Estimates for ideal, clean interfaces

Calculations on the tetragonal CaO2(001)/orthorhombic antiperovskite Ba3GeO(010) interface with estimated r2SCAN+rVV10 yield a work of separation W_sep of 0.92 J m⁻². Calculations on the fcc Ac(110)/δ-NbN(100) interface with estimated r2SCAN+rVV10 yield a work of separation W_sep of 1.5 J m⁻².